Estimates, from a fitted model

PbV₄ possesses an ML-estimated heat of formation of -0.07 eV/atom.